# Properties predicted by machine learning for possibly hypothetical materials

Calculations on monoclinic GdAgS2O8 (space group P21/m) with ML-DFT (r2SCAN) yield a predicted band gap volume deformation potential of -0.94 eV.
With ML-DFT (r2SCAN), we obtain for tetragonal Ti2La2HfN6 (space group I4/mmm) a predicted band gap volume deformation potential of 0.80 eV.
With ML-r2SCAN+rVV10, we obtain for cubic Bi7Ba15P3 (space group Fd-3) a predicted band gap volume deformation potential of -0.56 eV.
Calculations on triclinic ScPSe3S (space group P-1) with ML-r2SCAN+rVV10 yield a predicted band gap volume deformation potential of 1.76 eV.
Calculations on cubic NiLi4Si2S7 (space group F-43m) with ML-DFT (r2SCAN) yield a predicted band gap volume deformation potential of 0.90 eV.
With ML-DFT (r2SCAN), we obtain for Ba3MgSi2 (space group Ibam) a predicted band gap volume deformation potential of 1.90 eV.
With ML-DFT (r2SCAN), we obtain for Cs2TiF6 (space group P-3m1) a predicted band gap volume deformation potential of -0.30 eV.
With ML-DFT (r2SCAN), we obtain for hexagonal Sb3MgCrS7 (space group P63) a predicted band gap volume deformation potential of 2.09 eV.
Calculations on KDySe4 (space group P4/nbm) with ML-DFT (r2SCAN) (remark: 4f levels left out) yield a predicted band gap volume deformation potential of 0.62 eV.
With ML-DFT (r2SCAN), we obtain for CaZn3(CO3)4 (space group Pccm) a predicted band gap volume deformation potential of -2.04 eV.
Calculations on YInCe2O8 (space group P-3m1) with ML-r2SCAN+U yield a predicted band gap volume deformation potential of -2.41 eV.
With ML-r2SCAN+rVV10, we obtain for RhS6Br3 (space group R-3c) a predicted band gap volume deformation potential of 1.17 eV.
Calculations on monoclinic B10H18CaF2N2O4 (space group P21/c) with ML-r2SCAN+rVV10 yield a predicted band gap volume deformation potential of -0.72 eV.
With ML-DFT (r2SCAN), we obtain for tetragonal TaLaAgKO5 (space group P4/nmm) a predicted band gap volume deformation potential of 0.51 eV.
Calculations on triclinic Sr6Sb2O11 (space group P1) with ML-DFT (r2SCAN) yield a predicted band gap volume deformation potential of -5.41 eV.
With ML-DFT (r2SCAN), we obtain for tetragonal Cu16B15PS32 (space group P-4) a predicted band gap volume deformation potential of 0.93 eV.
Calculations on monoclinic VInF4 (space group C2/c) with ML-r2SCAN+U yield a predicted band gap volume deformation potential of 3.45 eV.
Calculations on rhombohedral VLa2ZnO6 (space group R-3) with ML-r2SCAN+U yield a predicted band gap volume deformation potential of 1.08 eV.
Calculations on tetragonal Sr3GeO5 (space group P4/ncc) with ML-DFT (r2SCAN) yield a predicted band gap volume deformation potential of -2.55 eV.
Calculations on trigonal Zr2Li2NaKCl12 (space group P-31c) with ML-r2SCAN+rVV10 yield a predicted band gap volume deformation potential of 0.29 eV.
With ML-r2SCAN+rVV10, we obtain for monoclinic SnFe2O6Sc2 (space group P21/c) a predicted band gap volume deformation potential of 0.54 eV.
With ML-DFT (r2SCAN), we obtain for rhombohedral KClO3 (space group R3m) a predicted band gap volume deformation potential of 2.08 eV.
With ML-DFT (r2SCAN), we obtain for orthorhombic ScAgSrSe2S (space group Cmcm) a predicted band gap volume deformation potential of 1.67 eV.
With ML-r2SCAN+U, we obtain for hexagonal Cr2SrO4 (space group P6322) a predicted band gap volume deformation potential of -1.12 eV.
Calculations on tetragonal C8H24O4P2Mg (space group P42/nmc) with ML-r2SCAN+rVV10 yield a predicted band gap volume deformation potential of -2.98 eV.
With ML-r2SCAN+rVV10, we obtain for monoclinic ScNa2RbCl6 (space group C2) a predicted band gap volume deformation potential of -0.06 eV.
With ML-r2SCAN+rVV10, we obtain for triclinic Mn4CaSr2Te3S4 (space group P-1) a predicted band gap volume deformation potential of 2.71 eV.
Calculations on monoclinic LaMoF6 (space group P21/c) with ML-r2SCAN+U+rVV10 yield a predicted band gap volume deformation potential of -0.98 eV.
Calculations on monoclinic MnCaSiO5 (space group C2/c) with ML-DFT (r2SCAN) yield a predicted band gap volume deformation potential of -6.23 eV.
With ML-r2SCAN+U, we obtain for monoclinic TiCrCa2O6 (space group P21/c) a predicted band gap volume deformation potential of -0.10 eV.
Calculations on BaMoZnS6 (space group C2) with ML-DFT (r2SCAN) yield a predicted band gap volume deformation potential of 0.90 eV.
With ML-r2SCAN+U, we obtain for monoclinic MoW8Al7O32 (space group Cm) a predicted band gap volume deformation potential of 0.31 eV.